crystal, space group, theory, first (lowest) plasmon energy [eV]
Ba2LaN, No. 129, ML-r²SCAN+rVV10, 7.8